Machine-learning estimates for known or invented materials

When the InTiMn₂ (311) surface (Fm3̄m) is calculated with ML-DFT-r2SCAN, the surface energy is 1.47 J/m².